Surrogate-model predictions

Compound  Method  Remark  Work of separation [J/m²]
tetragonal Hf5Te4(100) grown on α-Co2Si(100)  surrogate r²SCAN+rVV10  -  2.87
hexagonal Hf2S(10-12) grown on tetragonal NbP(001)  surrogate r²SCAN+rVV10  -  4.52
cubic MgRh2O4(110) grown on cubic ZnGa2O4(110)  surrogate r²SCAN+rVV10  -  3.01
Fdd2 Sr3P4(010) on Fm-3m LiF(100)  surrogate r²SCAN+rVV10  -  0.38
hexagonal WC(11-20) grown on t-ZrO2(001)  surrogate r²SCAN+rVV10  this method failed a lab check: work of separation  2.24
Pm-3m CoGa(111) on Pnma NiSi(001)  surrogate r²SCAN+rVV10  -  4.01
cubic NaCl(110) grown on rhombohedral RbIO3(11-20)  surrogate r²SCAN+rVV10  -  0.36
Zn(0001)/La2O3(0001) stack  surrogate r²SCAN+rVV10  this method failed a lab check: a work of adhesion's change between two substrates  0.62